Properties predicted by machine learning (not first-principles results)

Calculations on h-YInO₃(101̄0) on top of tetragonal MgF₂(110) with ML-r²SCAN+rVV10 with HSE06 band edges yield a valence band step from MgF₂ to YInO₃ of 3.5 eV.

With ML-r²SCAN+rVV10 with HSE06 band edges, we obtain for cubic MgAl₂O₄(110) on top of tetragonal CuGaTe₂(110) a valence band step from CuGaTe₂ to MgAl₂O₄ of -3.8 eV.

With ML-r²SCAN+rVV10 with HSE06 band edges, we obtain for cubic ZnSe(110) on top of tetragonal KAgO(110) a valence band step from KAgO to ZnSe of -0.2 eV.

With ML-r²SCAN+rVV10 with HSE06 band edges, we obtain for orthorhombic ScAlN₂(110) [wurtzite (10-10)] on top of hexagonal YSF(0001) a valence band step from YSF to ScAlN₂ of 0.5 eV.

With ML-r²SCAN+rVV10 with HSE06 band edges, we obtain for tetragonal LaOCl(001) on top of orthorhombic SiS₂(010) a valence band step from SiS₂ to LaOCl of -0.9 eV.

Calculations on cubic SnF₃(111) on top of SmPO₄(100) [I4₁/amd] with ML-r²SCAN+rVV10 with HSE06 band edges (remark: 4f levels left out) yield a valence band step from SmPO₄ to SnF₃ of 1.0 eV.

Calculations on tetragonal FeF₂(110) on top of tetragonal GeO₂(110) with ML-r²SCAN+rVV10 with HSE06 band edges yield a valence band step from GeO₂ to FeF₂ of 2.0 eV.

Calculations on tetragonal Ag₂BaGeS₄(001) on top of rhombohedral Al₂O₃(0001) with ML-r²SCAN+rVV10 with HSE06 band edges yield a valence band step from Al₂O₃ to Ag₂BaGeS₄ of 2.4 eV.